These notes report only estimates from a machine-learned model of what the named methods would give, not calculations or measurements. Some random noise has been added.

In ML-r2SCAN+rVV10, the work of adhesion (energy per area to part the interface into relaxed surfaces, leaving the impurity where the energy is lower) associated with the Al(111)/Ti-ended aluminium diboride-type TiB2(0001) stack with an amount of B equivalent to 1/3 ML between the layers (remark: this method has passed no lab check, and failed one on pairs that react) is about 3.7 J/m2.
The short answer is that the ML-HSE06 defect-defect binding energy for a pair of adjacent defects in monolayer WS2 comprising an added Ti atom on top of the layer and substitutional Si on the S site (remark: all defects neutral) is about 3.0 eV.
The entry for an interface between VSi2 and Ge(110) containing one C atom in an interstitial position (remark: an idealized interface) records the ML-r2SCAN segregation energy (final minus initial energy as the dopant leaves the semiconductor interior for the best interface site) as -2.79 eV.
Evaluating the vacancy-dopant cluster binding energy (amount by which the neutral cluster lies below all its isolated neutral parts) for a single S3BiV defect in Si (Fd-3m) with ML-HSE06 gives 10.17 eV.
Using ML-HSE06, we find that the neutral complex binding energy for the 1NN complex of N substituting for Si with an extra Ag atom between lattice sites in SiGe is 0.9 eV.
